Surrogate-model predictions

[ML-DFT (r2SCAN)] 4H-silicon carbide (P63mc), V_Si-mediated Mg_Si diffusion, +2 charge state: migration barrier = 4.64 eV